Surrogate-model predictions

{"formula": "film of Tb(0001) on Er(0001)", "xc": "ML-predicted r2SCAN+rVV10", "separation work [J/m^2]": 2.41}
{"formula": "film of BaO2(110) on La2O2Se(0001)", "xc": "ML-predicted r2SCAN+rVV10", "separation work [J/m^2]": 0.67}
{"formula": "film of NbTe2(20-1) on Ni5Ge3(110)", "xc": "ML-predicted r2SCAN+rVV10", "separation work [J/m^2]": 1.33}
{"formula": "P4/mmm TaRu(110) on Pm-3m TmAu(111)", "xc": "ML-predicted r2SCAN+rVV10", "separation work [J/m^2]": 3.25}
{"formula": "film of Ti2GaC(0001) on KrF2(101)", "xc": "ML-predicted r2SCAN+rVV10", "remark": "this method failed a lab check: work of separation", "separation work [J/m^2]": 9.6}
{"formula": "film of K2Pt(111) on TiO2(101) (P4_2/mnm)", "xc": "ML-predicted r2SCAN+rVV10", "separation work [J/m^2]": 0.58}
{"formula": "film of Cu(100) on CuAu3(111)", "xc": "ML-predicted r2SCAN+rVV10", "separation work [J/m^2]": 2.98}
{"formula": "Pm-3m Ti3AlC(110) on I-42d SiO2(100)", "xc": "ML-predicted r2SCAN+rVV10", "remark": "this method failed a lab check: work of separation", "separation work [J/m^2]": 3.33}
{"formula": "film of SmRh(100) on LaTaO4(011)", "xc": "ML-predicted r2SCAN+rVV10", "remark": "this method failed a lab check: work of separation", "separation work [J/m^2]": 1.61}
{"formula": "film of Cu2SnTe3(101) on YH2(111)", "xc": "ML-predicted r2SCAN+rVV10", "separation work [J/m^2]": 1.16}
{"formula": "film of InGaO3(10-12) on Tl2PtCl6(100)", "xc": "ML-predicted r2SCAN+rVV10", "separation work [J/m^2]": 0.41}
{"formula": "film of Ni3N(11-21) on Mg(10-11)", "xc": "ML-predicted r2SCAN+rVV10", "separation work [J/m^2]": 2.97}
{"formula": "film of BaAg5(10-10) on Cu2HgSiTe4(110)", "xc": "ML-predicted r2SCAN+rVV10", "remark": "this method failed a lab check: work of separation", "separation work [J/m^2]": 1.58}
{"formula": "Fm-3m Au(110) on Fm-3m Co2FeAl(110)", "xc": "ML-predicted r2SCAN+rVV10", "separation work [J/m^2]": 3.18}
{"formula": "film of MgTiO3(0001) on cubic HfO2(110)", "xc": "ML-predicted r2SCAN+rVV10", "separation work [J/m^2]": 1.55}
{"formula": "P-6m2 MoP(10-10) on I4/mcm Pt3Ge(112)", "xc": "ML-predicted r2SCAN+rVV10", "separation work [J/m^2]": 3}